Machine-learning estimates, not calculations

{"compound": "Im-3m W(100) on C2/m Ga4GeO8(001)", "method": "ML-r2SCAN+rVV10", "remark": "this method failed a lab check: work of separation", "work of separation (WoS) [J m-2]": 3.41}